Zr3Ga2/CdTe(110)
functional: ML-r2SCAN
interfacial energy γ: 0.28 J/m²

MoSi2/β-Ga2O3(010)
functional: ML-r2SCAN
interfacial energy γ: 1.85 J/m²

YSe on ZnO(10-10)
functional: ML-r2SCAN
interfacial energy γ: -2.78 J/m²

ZrAl3/GaN(10-10)
functional: ML-r2SCAN
interfacial energy γ: 0.85 J/m²

ScCo/Cd2SeTe(110)
functional: ML-r2SCAN
interfacial energy γ: -0.19 J/m²

Nb3Pt/AlN(0001)
functional: ML-r2SCAN
interfacial energy γ: 2.30 J/m²

Er3Si5 on AlAs(110)
functional: ML-r2SCAN
interfacial energy γ: 0.11 J/m²

Nb3Ga on Si(001)
functional: ML-r2SCAN
interfacial energy γ: 0.33 J/m²

TaIr3/InGaP2(110)
functional: ML-r2SCAN
interfacial energy γ: 1.00 J/m²

Ag/α-Ga2O3(0001)
functional: ML-r2SCAN
interfacial energy γ: 1.52 J/m²

Zr3In/ZnSe(001)
functional: ML-r2SCAN
interfacial energy γ: -0.40 J/m²

ScGe/H-terminated diamond(001)
functional: ML-r2SCAN
interfacial energy γ: 1.39 J/m²